A fitted model's guesses for materials that may not exist (not simulated directly):

compound & space group & system & functional & result \\
\hline
triclinic C21H16NOP & #2 & - & ML-r²SCAN+rVV10 & electron effective mass 7 m0 \\
triclinic C12H11InCl2N5O3 & #2 & neutral V_In, In-rich & ML-r²SCAN+rVV10 & formation enthalpy 5.7 eV \\